Estimates for ideal, clean interfaces

| Crystal | Theory | Remark | Work of separation [J/m²] |
|---|---|---|---|
| Hf-ended HfB2(0001)–Ce(111) interface | ML-estimated r²SCAN+rVV10 | this method has passed no lab check, and failed one on pairs that react | 3.1 |
| Ca2SiO4(010) (Pnma) on top of BiNbO4(010) (Pnna) | ML-estimated r²SCAN+rVV10 | - | 1.39 |
| N-ended MoN(11−20)–Sc(0001) interface | ML-estimated r²SCAN+rVV10 | this method has passed no lab check, and failed one on pairs that react | 5.61 |
| Ca-ended CaZrO3(010)–Sr(001) interface | ML-estimated r²SCAN+rVV10 | this method failed a lab check: a work of adhesion's change between two substrates | 0.87 |
| Ti3Al(20-21) (P6_3/mmc) on top of Hf(0001) (P6_3/mmc) | ML-estimated r²SCAN+rVV10 | - | 4.07 |
| I41/amd YSi2(001) on F-43m HfPdSn(100) | ML-estimated r²SCAN+rVV10 | this method failed a lab check: work of separation | 2.51 |
| OsO2(101)–Cu3Au(111) interface | ML-estimated r²SCAN+rVV10 | this method has passed no lab check, and failed one on pairs that react | 1.93 |
| Cd(10-11) (P6_3/mmc) on top of AuSn(0001) (P6_3/mmc) | ML-estimated r²SCAN+rVV10 | - | 2.02 |
| Ag3Sn(001) (Pmmn) on top of BeO2H2(001) (P2_12_12_1) | ML-estimated r²SCAN+rVV10 | this method failed a lab check: work of separation | 0.34 |
| P-3m1 Sb2Te(0001) on Pnma Ru2Si(010) | ML-estimated r²SCAN+rVV10 | - | 1.64 |
| ZrTe3(001) (P2_1/m) on top of Rb2O(110) (Fm-3m) | ML-estimated r²SCAN+rVV10 | this method failed a lab check: work of separation | 0.61 |
| AuSn4(010) (Ccce) on top of Ni2Si(101) (Pnma) | ML-estimated r²SCAN+rVV10 | - | 2.06 |